Estimated by a model fitted to DFT

W (100) (Im-3m)/hexagonal Zn (10-10) interface by surrogate r2SCAN+rVV10 -> work of separation per unit area 3.65 J/m^2
TiSi2 (111) (Fddd)/orthorhombic Pt3Ge2 (001) interface by surrogate r2SCAN+rVV10 -> work of separation per unit area 2.31 J/m^2
TaN (10-11) (P-62m)/cubic V3Si (100) interface by surrogate r2SCAN+rVV10 -> work of separation per unit area 4.03 J/m^2
tetragonal TaRu (111)/tetragonal Ba2Nb5O9 (001) interface by surrogate r2SCAN+rVV10 -> work of separation per unit area 2.81 J/m^2
cubic NbO (100)/cubic ThTe (100) interface by surrogate r2SCAN+rVV10 -> work of separation per unit area 3.02 J/m^2
trigonal V6C5 (0001)/hexagonal Ta2AlC (0001) interface by surrogate r2SCAN+rVV10 -> work of separation per unit area 6.48 J/m^2
cubic Ti3AlC (100)/cubic LaSb (100) interface by surrogate r2SCAN+rVV10 -> work of separation per unit area 1.61 J/m^2
Fd-3m LuIr2(111) on Pnnm OsP2(001) by surrogate r2SCAN+rVV10 (remark: this method failed a lab check: work of separation) -> work of separation per unit area 3.65 J/m^2
Ni (001) coating on β-gallia-type Ga2O3 (100) by surrogate r2SCAN+rVV10 (remark: this method failed a lab check: a work of adhesion's change between two substrates) -> interface separation energy 1.24 J/m^2
Pmmn Cu3Al(100) on Pa-3 PdSb2(111) by surrogate r2SCAN+rVV10 -> work of separation per unit area 2.33 J/m^2
cubic Fe4N (110)/tetragonal RuO2 (110) interface by surrogate r2SCAN+rVV10 -> work of separation per unit area 3.82 J/m^2
C2/c Cu6Sn5(100) on Pnma Ca2Si(011) by surrogate r2SCAN+rVV10 (remark: this method failed a lab check: work of separation) -> work of separation per unit area 1.94 J/m^2
cubic MgCu2 (100)/hexagonal CdBr2 (0001) interface by surrogate r2SCAN+rVV10 (remark: this method failed a lab check: work of separation) -> work of separation per unit area 0.34 J/m^2
hexagonal Mo2GaC (0001)/tetragonal CuBSe2 (103) interface by surrogate r2SCAN+rVV10 (remark: this method failed a lab check: work of separation) -> work of separation per unit area 2.8 J/m^2
trigonal La2O3 (0001)/orthorhombic Cs2S3 (110) interface by surrogate r2SCAN+rVV10 -> work of separation per unit area 0.35 J/m^2
Nb (110) coating on W2B (101) by surrogate r2SCAN+rVV10 (remark: this method has passed no lab check, and failed one on pairs that react) -> interface separation energy 5.41 J/m^2
I4/mcm V5Si3(100) on Fm-3m PtIn2(110) by surrogate r2SCAN+rVV10 -> work of separation per unit area 2.99 J/m^2
orthorhombic Sr2Si (100)/orthorhombic Pb3O4 (100) interface by surrogate r2SCAN+rVV10 -> work of separation per unit area 1.73 J/m^2
cubic ZrRh3 (111)/cubic Ta (110) interface by surrogate r2SCAN+rVV10 -> work of separation per unit area 5.23 J/m^2
tetragonal MoO2 (101)/hexagonal Pd2Si (11-21) interface by surrogate r2SCAN+rVV10 -> work of separation per unit area 2.1 J/m^2
cubic Rh (110)/cubic ZrC (100) interface by surrogate r2SCAN+rVV10 -> work of separation per unit area 3.34 J/m^2
orthorhombic ScAlO3 (001)/cubic CdS (110) interface by surrogate r2SCAN+rVV10 -> work of separation per unit area 0.77 J/m^2
tetragonal Ta2Ni (211)/cubic NbRh3 (100) interface by surrogate r2SCAN+rVV10 -> work of separation per unit area 5.33 J/m^2
hexagonal Ti3AlC2 (0001)/cubic ZrRh3 (100) interface by surrogate r2SCAN+rVV10 -> work of separation per unit area 5.65 J/m^2
cubic Nb3Au (100)/hexagonal Lu (10-10) interface by surrogate r2SCAN+rVV10 -> work of separation per unit area 3.73 J/m^2
Pm-3m ScPt3(111) on Pm-3m YZn(111) by surrogate r2SCAN+rVV10 -> work of separation per unit area 3.32 J/m^2
orthorhombic TlAgTe (001)/rhombohedral Sb2Te3 (0001) interface by surrogate r2SCAN+rVV10 -> work of separation per unit area 0.25 J/m^2
CuZn (110) coating on PbWO4 (101) by surrogate r2SCAN+rVV10 (remark: this method failed a lab check: a work of adhesion's change between two substrates) -> interface separation energy 0.54 J/m^2
Cmcm NiB(010) on P63/mmc Zn(0001) by surrogate r2SCAN+rVV10 -> work of separation per unit area 2.11 J/m^2
hexagonal Hf5Ge3 (10-10)/cubic Si (100) interface by surrogate r2SCAN+rVV10 (remark: this method failed a lab check: work of separation) -> work of separation per unit area 3.12 J/m^2
hexagonal WC (11-20)/cubic PbS (100) interface by surrogate r2SCAN+rVV10 (remark: this method failed a lab check: work of separation) -> work of separation per unit area 2.14 J/m^2
P6/mmm TiB2(0001) on Im-3m W(110) by surrogate r2SCAN+rVV10 -> work of separation per unit area 6.38 J/m^2